crystal & space group & method & stiffness coefficient c$_{66}$ [GPa] \\
\hline
magnesium sulfate & No. 15 & ML-r2SCAN+rVV10 & 40 \\
TiNbGe & P4/nmm & ML-r2SCAN meta-GGA & 150 \\
Rb$_{2}$SiV$_{4}$O$_{13}$ & No. 25 & ML-r2SCAN meta-GGA & 28 \\
CuS$_{2}$Cl & No. 14 & ML-r2SCAN+rVV10 & 14 \\
potassium vanadium oxide KV$_{4}$O$_{10}$ & No. 63 & ML-r2SCAN+U & 33 \\
ordered SrSnAs$_{0.5}$P$_{1.5}$ & No. 5 & ML-r2SCAN+rVV10 and r2SCAN & 23 \\
lutetium gallium oxide LuGa$_{3}$O$_{6}$ & No. 2 & ML-r2SCAN meta-GGA & 66 \\
ZrYNi2B2N2 & P4mm & ML-r2SCAN meta-GGA & 168 \\
PdSnTe & Pca21 & ML-r2SCAN meta-GGA & 35 \\
magnesium tin titanium oxide MgSnTi$_{4}$O$_{10}$ & No. 38 & ML-r2SCAN+U and HSE06 & 76 \\
C$_{14}$H$_{32}$Nd$_{2}$S$_{28}$ & No. 2 & ML-r2SCAN+rVV10 & 8 \\
thallium barium iron oxide TlBa$_{2}$FeO$_{5}$ & No. 36 & ML-r2SCAN+U & 34 \\
Be$_{2}$CO$_{4}$ & No. 122 & ML-r2SCAN meta-GGA & 132 \\
In$_{2}$Ni$_{4}$GePt$_{4}$ & No. 1 & ML-r2SCAN meta-GGA & 67 \\
C$_{2}$H$_{12}$F$_{6}$N$_{2}$O$_{6}$V$_{2}$Np$_{2}$ & No. 2 & ML-r2SCAN+rVV10 & 23 \\
La6Ta2NbAg2 & C2 & ML-r2SCAN meta-GGA & 18 \\
ordered Mg$_{0.875}$Cd$_{0.125}$TiAlGa & No. 15 & ML-r2SCAN meta-GGA & 69 \\
Au3Zn2Cr2 & C2/m & ML-r2SCAN meta-GGA & 54 \\
stannous sulfate & No. 63 & ML-r2SCAN+U & 14 \\
Ge7Zn5B3 & Pmma & ML-r2SCAN meta-GGA & 58 \\
Mn2Zn4Rh3WC4 & P4bm & ML-r2SCAN meta-GGA & 85 \\
niobium platinum phosphide Nb$_{5}$Pt$_{4}$P$_{4}$ & No. 87 & ML-r2SCAN meta-GGA & 81 \\
Ca$_{2}$MgSbAs & No. 36 & ML-r2SCAN+rVV10 & 38 \\
TiH3Se2O2Cl2 & P-1 & ML-r2SCAN+rVV10 & 12 \\
CsNi$_{4}$(BO$_{3}$)$_{3}$ & No. 13 & ML-r2SCAN meta-GGA & 46 \\
intermetallic Sr$_{2}$RhCu$_{2}$ & No. 71 & ML-r2SCAN meta-GGA & 37 \\
magnesium palladium oxide Mg$_{2}$PdO$_{4}$ & No. 91 & ML-r2SCAN meta-GGA & 49 \\
tetragonal SrRhPd2V & #123 & ML-r2SCAN meta-GGA & 35 \\
intermetallic Ti$_{4}$Fe$_{5}$Ga & No. 123 & ML-r2SCAN meta-GGA & 98 \\
tin chromium fluoride SnCrF$_{5}$ & No. 2 & ML-r2SCAN meta-GGA & 25 \\
Sr2ScZn7P3 & I-4m2 & ML-r2SCAN meta-GGA & 39 \\
SrAu2Zn2 & P4/nmm & ML-r2SCAN meta-GGA & 9 \\